Sc2NiGe3 in P6/mmm, hexagonal was studied in ML-DFT (r2SCAN), where its predicted energy band gap equals 0.00 eV.